Values estimated by a neural network for known or invented materials (not simulated directly):

With ML-r2SCAN, we obtain for Mg in Pt at 700 K a ΔG_seg (bulk → GB) of 0.04 eV. Calculations on C₁₇H₁₅BrN₂O₂ (space group #2) with ML-r²SCAN+rVV10 yield a formation energy from the elements of -0.10 eV atom⁻¹. Calculations on the (100) surface of LaAlOSe2 (space group Pca21) (from the bulk band edges) with ML-r2SCAN yield an ionization potential (IP) of 5.11 eV. Calculations on Na2CaThS4 (space group P2/m) with ML-r2SCAN yield an electron effective mass m* of 0.80 m_0. Calculations on magnesium metasilicate (space group #4) with ML-DD-RSH-CAM yield a predicted energy band gap of 9.25 eV. With ML-HSE06 + SOC, we obtain for a Zn₀.₃₇₅Mg₀.₆₂₅S₀.₉₃₇₅Te₀.₀₆₂₅/In₀.₆₂₅Al₀.₁₈₇₅Ga₀.₁₈₇₅P heterostructure, (110) orientation, at the in-plane lattice constant of ZnSe (remark: this method failed a lab check) a hole barrier from Zn₀.₃₇₅Mg₀.₆₂₅S₀.₉₃₇₅Te₀.₀₆₂₅ into In₀.₆₂₅Al₀.₁₈₇₅Ga₀.₁₈₇₅P of -1.10 eV. Calculations on the W-Fe compound WFe₈ (space group #139) with ML-r2SCAN yield a modulus of rigidity (G) of 79 GPa. Calculations on SiZr₄Te₈ (space group #166) with ML-r²SCAN+rVV10 yield a modulus of rigidity (G) of 27.8 GPa.